compound & space group & case & functional & remark & result \\
\hline
monoclinic Zr2Os4Ga3N3 & C2/c & - & ML-r²SCAN & - & plasma frequency ω_p 2.56 eV \\
tetragonal Zr5Se2 & I4/mmm & - & ML-PBEsol with spin–orbit coupling & - & intrinsic resistivity at 300 K 51 μΩ·cm \\
rhombohedral Au2Bi2Sb & R-3m & - & ML-HSE & - & predicted E_gap 0.00 eV \\
La2ZnGe3 & Pmm2 & (100) surface & ML-r²SCAN & - & γ_surf 0.85 J/m² \\
cubic PtIrCuZn & F-43m & V_Zn (q = 0), Zn-rich & ML-r²SCAN & - & formation enthalpy 2.07 eV \\
amorphous B37H63 at 1.693 g/cm³ & - & - & ML-r²SCAN+rVV10 & a learned potential made the glass & modulus of elasticity in tension 93 GPa \\
CaAlF5 & C2/c & O on F's site & ML-HSE & further charges may be stable & (+1/0) thermodynamic transition level above the valence band edge 1.35 eV \\
rhombohedral Ga2GeTe3 & R3m & - & ML-r²SCAN & - & electron effective mass 0.31 m_e \\
La8ThZn14Pd6 & I4/mmm & (110) surface & ML-RPBE & - & adsorption energy of atomic hydrogen at the GGA-RPBE level -0.52 eV \\
amorphous Al64Ca17Si10Zr9 oxynitride with 42% N & - & - & ML-r²SCAN with HSE06's shift & a learned potential made the glass; this method failed a lab check & predicted E_g (Tauc) 4.13 eV \\
glassy 46.6Lu2O3·47.3TiO2·6.1Sc2O3 & - & - & ML-r²SCAN+rVV10 & a learned potential made the glass & density 7.36 g/cc \\
cubic Zn8Pu3Sb4O24 & Pm-3m & - & ML-evGW0 & - & predicted E_gap 3.03 eV \\
β-(InxGa1−x)2O3 (x = 0.125)/β-Al1.25In0.25Ga0.5O3 heterojunction, coherently strained to (−201)-oriented β-Al0.75In0.5Ga0.75O3 & - & - & an ML model of a dielectric-dependent hybrid with spin–orbit coupling & this method failed a lab check & electron barrier from the first layer into the second layer 0.72 eV \\
In0.0625Ga0.9375P0.125Sb0.875/Zn0.1875Cd0.8125Se0.375Te0.625 heterojunction, coherently strained to (001)-oriented InAs & - & - & ML-HSE06 with spin–orbit coupling & this method failed a lab check & electron barrier from the first layer into the second layer -0.11 eV \\
trigonal FrNi2Te3 & P-3m1 & V_Te, in the growth that favours it most & ML-r²SCAN+rVV10 with HSE06 band edges & further charges may be stable & formation energy with the Fermi level at midgap 1.75 eV \\
single-layer PdSe2 supported on Co(0001) & - & - & ML-r²SCAN+rVV10 & - & unrelaxed interfacial cleavage energy 2.96 J/m² \\